# Approximate values from a learned model for possibly hypothetical materials (not simulated directly)

Q: What does ML-r2SCAN give for SmScGa [I4/mmm]?
A: The interband ε2 (2 eV) is 15.7.

Q: What does ML-HSE06+D3 give for YAg2GaS4 [I-42m]?
A: The net magnetic moment is 0.000 μB/atom.

Q: What does ML-r2SCAN+rVV10 shifted to the HSE06 gap give for MgGaAt5 [P-1]?
A: The onset of direct absorption at 1 per μm is 2.21 eV.

Q: What does ML-r2SCAN give for Ba3Si6O9As4 [P3]?
A: The birefringence is 0.098.